Surrogate-model predictions

C (carbon) (space group Fd-3m, #227), complex formed by a substitutional aluminum dopant and a substitutional gallium dopant by ML-estimated HSE06 hybrid DFT => binding energy Eb for Al_{C}¹⁺ + Ga_{C}⁰ ⇌ (Al_{C}–Ga_{C})¹⁺ (> 0 is attractive) 3.54 eV